These calculated values have been blurred a little, so none is exact.

According to approximate r²SCAN+rVV10 with HSE06 band edges, the electron barrier from the lower sheet into the upper for LaOCl on Sb2Te3 equals 2.17 eV.
For YOBr on WSi2N4, the electron barrier from the lower sheet into the upper expected from approximate r²SCAN+rVV10 with HSE06 band edges is about 0.85 eV.
When MoSeTe on SnS2 (remark: unreliable, as it has next to no gap) is treated with approximate r²SCAN+rVV10 with HSE06 band edges, the electron barrier from the lower sheet into the upper is about 1.85 eV.
Estimated electron barrier from the lower sheet into the upper for a vertical PtTeSe/MoTeS heterostructure of monolayers (approximate r²SCAN+rVV10 with HSE06 band edges): about 0.35 eV.
Estimated electron barrier from the lower sheet into the upper for a vertical TiNBr/In2Se3-tet heterostructure of monolayers (remark: unreliable, as it has next to no gap) (approximate r²SCAN+rVV10 with HSE06 band edges): -0.8 eV.
According to approximate r²SCAN+rVV10 with HSE06 band edges, the electron barrier from the lower sheet into the upper for a vertical BN/HfSe2 heterostructure of monolayers equals 3.32 eV.
Approximate r²SCAN+rVV10 with HSE06 band edges predicts the electron barrier from the lower sheet into the upper for a vertical MoSeS/In2Se3-oct heterostructure of monolayers to be about 0.90 eV.
The approximate r²SCAN+rVV10 with HSE06 band edges value of the electron barrier from the lower sheet into the upper for a vertical WSTe/ZrS2 heterostructure of monolayers (remark: unreliable, as it has next to no gap) is about 1.18 eV.
Approximate r²SCAN+rVV10 with HSE06 band edges puts the electron barrier from the lower sheet into the upper for a vertical MoSeS/SnSe2 heterostructure of monolayers at about 0.8 eV.
